Estimates for ideal, clean interfaces

ML-predicted r2SCAN+rVV10 run on Ag₂BaGeS₄ (100) (I4̄2m) with a HfB₂ (112̄0) (P6/mmm) overlayer (remark: this method failed a lab check: work of separation) finished: ideal work of separation (W_sep) = 1.76 J/m²
ML-predicted r2SCAN+rVV10 run on GaBO₃ (101̄4) (R3̄c) with a PdGa (100) (P2₁3) overlayer (remark: this method failed a lab check: work of separation) finished: ideal work of separation (W_sep) = 0.73 J/m²
ML-predicted r2SCAN+rVV10 run on Co(0001) on OsB2(110) (ruthenium diboride structure) (remark: this method has passed no lab check, and failed one on pairs that react) finished: separation work = 3.93 J/m²
ML-predicted r2SCAN+rVV10 run on Zr(0001) on IrO2(101) (rutile structure) (remark: this method has passed no lab check, and failed one on pairs that react) finished: separation work = 6.42 J/m²
ML-predicted r2SCAN+rVV10 run on YF₃ (010) (Pnma) with a MgF₂ (100) (P4₂/mnm) overlayer finished: ideal work of separation (W_sep) = 0.7 J/m²
ML-predicted r2SCAN+rVV10 run on Cmc21 Bi2SiO5(110) on R-3m MgCN2(01-12) finished: ideal work of separation (W_sep) = 0.72 J/m²
ML-predicted r2SCAN+rVV10 run on Ir (111)/CaTiO₃ (001) (remark: this method failed a lab check: a work of adhesion's change between two substrates) finished: separation work = 1.16 J/m²
ML-predicted r2SCAN+rVV10 run on NaLuS₂ (101̄4) (R3̄m) with a HoN (100) (Fm3̄m) overlayer finished: ideal work of separation (W_sep) = 0.83 J/m²